Surrogate-model predictions (not calculations)

Calculations on amorphous Sn45P37Fe18 oxide with ML-r2SCAN (remark: a learned potential made the glass) yield a zero-frequency dielectric constant of 9.7.
With ML-r2SCAN, we obtain for non-crystalline 56.2HfO₂-32.3ZrO₂-4.2Y₂O₃-7.3TiO₂ (mol%) (remark: a learned potential made the glass) a zero-frequency dielectric constant of 21.1.
Calculations on non-crystalline 33.3Ta₂O₅-29.3GeO₂-20TiO₂-17.3ZrO₂ (mol%) with ML-r2SCAN (remark: a learned potential made the glass) yield a zero-frequency dielectric constant of 16.3.
With ML-r2SCAN, we obtain for amorphous Ta53Nb33La14 oxide (remark: a learned potential made the glass) a zero-frequency dielectric constant of 20.4.
Calculations on amorphous B38H43N19 at 2.139 g/cm³ with ML-r2SCAN (remark: a learned potential made the glass) yield a zero-frequency dielectric constant of 6.93.
With ML-r2SCAN, we obtain for amorphous Mo71Lu29 oxynitride with 10% N (remark: a learned potential made the glass) a zero-frequency dielectric constant of 14.3.
Calculations on amorphous Hf30Ti29Ge22Si19 oxide with ML-r2SCAN (remark: a learned potential made the glass) yield a zero-frequency dielectric constant of 12.8.
Calculations on amorphous Ca70In21Sn9 oxide with ML-r2SCAN (remark: a learned potential made the glass) yield a zero-frequency dielectric constant of 14.1.